Machine-learning estimates for possibly hypothetical materials (not simulated directly):

amorphous Si71Mg29 oxynitride with 22% N
functional: ML-HSE06
remark: a learned potential made the glass
estimated gap with tail states: 4.54 eV

monoclinic Bi₄O₁₂Ti₃, H at an interstitial site
functional: ML-HSE06
remark: further charges may be stable
transition level above valence band (+1/0): 3.16 eV

non-crystalline Zr₀.₆₅Hf₀.₂La₀.₁₅O₁.₅₇N₀.₂₃
functional: ML-r2SCAN+rVV10
remark: a learned potential made the glass
formation energy: -3.42 eV/atom

TaFeTe₄ bilayer
functional: ML-r2SCAN+rVV10
remark: this method failed a lab check
work of separation: 0.360 J/m²

F₁₃HSrTa₂ (No. 14), H monovacancy, at the allowed chemical potentials that minimize its formation energy
functional: ML-r2SCAN with HSE06 band edges
remark: further charges may be stable
formation energy with Fermi level in mid gap: 0.40 eV

B₁₅KN₁₈ (No. 6), (101̄)-oriented surface
functional: ML-r2SCAN
ionization potential: 4.84 eV

In₂MgP₂ (No. 11)
functional: ML-r2SCAN
hole mass: 0.50 m_e

BiIn₇Sn₅ (No. 8)
functional: ML-PBEsol
estimated band gap: 0.00 eV

Ba₂In₂MgP₄ (No. 12), (311̄)-oriented surface, from the bulk band edges
functional: ML-r2SCAN+rVV10
ionization potential: 3.95 eV

a-Al₂O₃ with a Hf₃W metal gate
functional: ML-r2SCAN
remark: a learned potential made the glass
unrelaxed work of separation: 3.83 J/m²

Dy₂Ru₂Sn (No. 15)
functional: ML-r2SCAN
remark: 4f levels left out
estimated band gap: 0.00 eV

Be (0001) coating on rock salt-structured TaC (110)
functional: ML-r2SCAN+rVV10
remark: this method failed a lab check
work of separation: 3.79 J/m²